Calculated results with some random noise added

## monoclinic HfO2 (P21/c), interstitial N
approximate HSE06 results
remark: N_i can rearrange into a lower defect
+2/+1 thermodynamic level (from VBM): 2.36 eV